| compound | space group | theory | result |
|---|---|---|---|
| 1L-Bi2Se3/CuZn(110) | - | ML-r2SCAN+rVV10 | unrelaxed W_sep 1.03 J m⁻² |
| VPaC2 | I-43m | ML-r²SCAN | bulk elastic modulus 225 GPa |